ML estimates for materials that may not exist

[ML-r²SCAN+U] MoAlMgO₄ (space group Pnma): compression modulus = 189 GPa
[ML-DD-RSH-CAM] NbAg₃Se₂S₂ (space group Cmm2), nitrogen on the sulfur site (NS) (remark: further charges may be stable): acceptor level (-1/0) above E_v = 1.0 eV